Surrogate-model predictions

ML-estimated r²SCAN+rVV10 run on P3121 BaZnO2(10-10) on R-3m RbDyO2(0001) finished: interface separation energy = 0.71 J/m2
ML-estimated r²SCAN+rVV10 run on indium bismuthide (001)/Pt2Te3 (0001) finished: interface separation energy = 0.36 J/m2